Surrogate-model predictions

crystal	theory	remark	result
rhombohedral B13C2(0001) covered by cubic yttrium hexaboride (111)	ML-r2SCAN+rVV10	-	separation work 3.5 J m⁻²
rhombohedral zinc hexafluorostannate (11-20) covered by hexagonal cobalt(0001)	ML-r2SCAN+rVV10	this method failed a lab check: work of separation	separation work 0.9 J m⁻²
tetragonal pentamolybdenum trisilicide (100) covered by hexagonal LiPd(10-11)	ML-r2SCAN+rVV10	-	separation work 2.9 J m⁻²
P-4m2 AlGaAs2(100) [zincblende (110)] on I-42d AgAlTe2(101)	ML-r2SCAN+rVV10	-	separation work 0.7 J m⁻²
Pnma SrNbO3(010) on Cmc21 Bi2SiO5(110)	ML-r2SCAN+rVV10	this method failed a lab check: work of separation	separation work 1.9 J m⁻²
I4/mcm Mo2B(211) on I4/mmm TiGa3(101)	ML-r2SCAN+rVV10	-	separation work 3.9 J m⁻²
tetragonal NbBO4(100) covered by cubic LaRh2(111)	ML-r2SCAN+rVV10	this method failed a lab check: work of separation	separation work 1.8 J m⁻²
potassium(110) on a diamond-type carbon(111) substrate	ML-r2SCAN+rVV10	this method failed its lab check	ideal work of separation (W_sep) 0.8 J m⁻²
orthorhombic Ca2Ga2O5(010) covered by cubic cesium(110)	ML-r2SCAN+rVV10	this method failed a lab check: work of separation	separation work 0.9 J m⁻²
monoclinic zinc pyrovanadate (021) covered by orthorhombic germanium selenide (001)	ML-r2SCAN+rVV10	-	separation work 0.4 J m⁻²
rhombohedral KLaTe2(01-12) covered by rhombohedral aluminum fluoride (0001)	ML-r2SCAN+rVV10	-	separation work 1 J m⁻²
orthorhombic TcP3(100) covered by tetragonal Nb4O5(101)	ML-r2SCAN+rVV10	this method failed a lab check: work of separation	separation work 1.6 J m⁻²
P63/mmc Ru(0001) on P63/mmc CuAlO2(11-20)	ML-r2SCAN+rVV10	this method failed a lab check: work of separation	separation work 1.8 J m⁻²
Fm-3m InTe(100) on P213 CoSi(111)	ML-r2SCAN+rVV10	-	separation work 1.9 J m⁻²
cubic holmium monosulfide (100) covered by hexagonal vanadium diboride (10-12)	ML-r2SCAN+rVV10	-	separation work 2.2 J m⁻²
Pm-3m ScPt(111) on F-43m BeTe(110)	ML-r2SCAN+rVV10	this method failed a lab check: work of separation	separation work 1.3 J m⁻²
orthorhombic strontium pyroniobate (010) covered by monoclinic gallium oxide (100)	ML-r2SCAN+rVV10	-	separation work 0.8 J m⁻²
I-4 Cu2ZnSnS4(100) on I41/a CaWO4(001)	ML-r2SCAN+rVV10	-	separation work 0.4 J m⁻²
hexagonal pentatitanium trisilicide (10-10) covered by cubic Ba3SnO(100)	ML-r2SCAN+rVV10	-	separation work 1.9 J m⁻²
Sc(0001) on Mo2C(110) (ζ-Fe2N structure)	ML-r2SCAN+rVV10	this method has passed no lab check, and failed one on pairs that react	ideal work of separation (W_sep) 4 J m⁻²
orthorhombic ScAlN2(100) [wurtzite (11-20)] covered by monoclinic molybdenum dioxide (100)	ML-r2SCAN+rVV10	this method failed a lab check: work of separation	separation work 2.9 J m⁻²
hexagonal cadmium sulfide (11-20) covered by tetragonal yttrium tetraboride (001)	ML-r2SCAN+rVV10	this method failed a lab check: work of separation	separation work 2.1 J m⁻²
tetragonal iron platinum (001) covered by tungsten(110) (Im-3m)	ML-r2SCAN+rVV10	-	separation work 5.7 J m⁻²
P42/mnm MoO2(001) on I4/mmm K2HgO2(001)	ML-r2SCAN+rVV10	this method failed a lab check: work of separation	separation work 0.8 J m⁻²
hexagonal Ti2GaC(0001) covered by tetragonal Zr2Ni(110)	ML-r2SCAN+rVV10	-	separation work 3.9 J m⁻²
cubic aluminum phosphide (100) covered by cubic HoTl(100)	ML-r2SCAN+rVV10	this method failed a lab check: work of separation	separation work 2.7 J m⁻²
Fm-3m NaH(100) on I41/a SrWO4(101)	ML-r2SCAN+rVV10	-	separation work 0.5 J m⁻²
Fm-3m TiN(100) on Fm-3m CaSe(100)	ML-r2SCAN+rVV10	this method failed a lab check: work of separation	separation work 0.6 J m⁻²
rhombohedral molybdenum disulfide (0001) covered by cubic yttrium monoselenide (100)	ML-r2SCAN+rVV10	this method failed a lab check: work of separation	separation work 0.9 J m⁻²
hexagonal BaTiSi3O9(0001) covered by cubic Mo3Ge(111)	ML-r2SCAN+rVV10	this method failed a lab check: work of separation	separation work 2.1 J m⁻²
trigonal Ni2In3(10-10) covered by orthorhombic scandium monogermanide (111)	ML-r2SCAN+rVV10	-	separation work 2.2 J m⁻²
hexagonal thallium(0001) covered by cubic FeNi3(100)	ML-r2SCAN+rVV10	-	separation work 2.3 J m⁻²